Estimates for ideal, clean interfaces

When a ZrPtGe(100) (Pnma)/Cu2HgSiS4(010) (Pmn2_1) stack is calculated with ML-estimated r²SCAN+rVV10 (remark: this method failed a lab check: work of separation), the ideal work of separation (W_sep) is 2.31 J/m^2.

When P6/mmm YSi2(11-20) on Pnma GeSe(001) is calculated with ML-estimated r²SCAN+rVV10 (remark: this method failed a lab check: work of separation), the ideal work of separation (W_sep) is 0.62 J/m^2.

When a TiAl(110) (P4/mmm)/GaSb(110) (F-43m) stack is calculated with ML-estimated r²SCAN+rVV10 (remark: this method failed a lab check: work of separation), the ideal work of separation (W_sep) is 1.68 J/m^2.

We ran ML-estimated r²SCAN+rVV10 on a Ta3Al2C(110) (P4_132)/RbGeI3(110) (Pm-3m) stack (remark: this method failed a lab check: work of separation) and found that its ideal work of separation (W_sep) is 1.47 J/m^2.

When a ZrAl3(001) (I4/mmm)/YSF(10-10) (P6_3/mmc) stack is calculated with ML-estimated r²SCAN+rVV10 (remark: this method failed a lab check: work of separation), the ideal work of separation (W_sep) is 0.78 J/m^2.

We ran ML-estimated r²SCAN+rVV10 on an OsP2(101) (Pnnm)/AgBr(100) (Fm-3m) stack and found that its ideal work of separation (W_sep) is 0.97 J/m^2.

When a SiS2(010) (Ibam)/LaAlO3(10-14) (R-3c) stack is calculated with ML-estimated r²SCAN+rVV10, the ideal work of separation (W_sep) is 0.44 J/m^2.

When I4/mmm Y2BiO2(001) on I4/mmm Ca2ZnN2(001) is calculated with ML-estimated r²SCAN+rVV10 (remark: this method failed a lab check: work of separation), the ideal work of separation (W_sep) is 1.2 J/m^2.

We ran ML-estimated r²SCAN+rVV10 on a GaN(110) (F-43m)/MgB4(101) (Pnma) stack and found that its ideal work of separation (W_sep) is 2.59 J/m^2.

We ran ML-estimated r²SCAN+rVV10 on P4/mmm CuAu(101) on P4/nmm BaZrN2(001) (remark: this method failed a lab check: work of separation) and found that its ideal work of separation (W_sep) is 1.07 J/m^2.

We ran ML-estimated r²SCAN+rVV10 on a TaN(10-10) (P-62m)/CaSnO3(001) (Pnma) stack (remark: this method failed a lab check: work of separation) and found that its ideal work of separation (W_sep) is 3.41 J/m^2.

We ran ML-estimated r²SCAN+rVV10 on a CdS(11-20) (P6_3mc)/Xe(100) (Fm-3m) stack and found that its ideal work of separation (W_sep) is 0.16 J/m^2.

When a Ta2C(10-10) (P-3m1)/GeF2(101) (P2_12_12_1) stack is calculated with ML-estimated r²SCAN+rVV10 (remark: this method failed a lab check: work of separation), the ideal work of separation (W_sep) is 3.02 J/m^2.

We ran ML-estimated r²SCAN+rVV10 on a P(010) (Cmce)/Ca3GeO(121) (Imma) stack and found that its ideal work of separation (W_sep) is 1.07 J/m^2.

When a TiB(210) (Pnma)/Ba2PdF6(100) (Cmce) stack is calculated with ML-estimated r²SCAN+rVV10 (remark: this method failed a lab check: work of separation), the ideal work of separation (W_sep) is 1.95 J/m^2.

When a Ga2AsP(100) (P-4m2) [zincblende (110)]/ScAuSn(110) (F-43m) stack is calculated with ML-estimated r²SCAN+rVV10, the ideal work of separation (W_sep) is 1.5 J/m^2.

When a HfIr3(100) (Pm-3m)/LaPt2(100) (Fd-3m) stack is calculated with ML-estimated r²SCAN+rVV10, the ideal work of separation (W_sep) is 4.16 J/m^2.